Tm on a β-Ga2O3 (010) substrate | ML-r2SCAN with HSE06 band edges (remark: this method failed a lab check; 4f levels left out) | electron barrier 0.08 eV
Au3Cu on Si(111) | ML-r2SCAN with HSE06 band edges (remark: this method failed a lab check) | electron barrier 0.74 eV